| Crystal | Functional | Remark | Young's modulus [GPa] |
|---|---|---|---|
| Si19.8Y15.9La4O42.2N18.1 glass | ML-r2SCAN+rVV10 | a learned potential made the glass | 110 |
| (Ge0.52Hf0.3Si0.18)O2 glass | ML-r2SCAN+rVV10 | a learned potential made the glass | 71 |